Estimated by a model fitted to DFT

Q: What does ML-estimated r2SCAN+rVV10 give for the cubic AuZn (100)/cubic PtSn2 (110) interface?
A: The interfacial work of separation is 1.9 J/m^2.

Q: What does ML-estimated r2SCAN+rVV10 give for the cubic Nb3Au (100)/orthorhombic Ca3VN3 (100) interface (remark: this method failed a lab check: work of separation)?
A: The interfacial work of separation is 1.5 J/m^2.

Task: estimate the ML-estimated r2SCAN+rVV10 result for P4/mmm FePt(001) on I4/m Nb4N5(001).
Answer: interfacial work of separation 2.9 J/m^2

Q: What does ML-estimated r2SCAN+rVV10 give for the rhombohedral Ge4As2Te7 (0001)/trigonal zirconium disulfide (0001) interface?
A: The interfacial work of separation is 0.3 J/m^2.

Task: estimate the ML-estimated r2SCAN+rVV10 result for the tetragonal ruthenium dioxide (101)/tetragonal germanium dioxide (110) interface (remark: this method failed a lab check: work of separation).
Answer: interfacial work of separation 1 J/m^2

Task: estimate the ML-estimated r2SCAN+rVV10 result for the hexagonal YGa2 (0001)/orthorhombic SrGd2O4 (001) interface (remark: this method failed a lab check: work of separation).
Answer: interfacial work of separation 1.9 J/m^2

Task: estimate the ML-estimated r2SCAN+rVV10 result for the cubic molybdenum (100)/tetragonal yttrium disilicide (001) interface.
Answer: interfacial work of separation 4.3 J/m^2

Task: estimate the ML-estimated r2SCAN+rVV10 result for the orthorhombic calcium stannate (001)/rhombohedral cadmium cyanamide (11-20) interface.
Answer: interfacial work of separation 1.3 J/m^2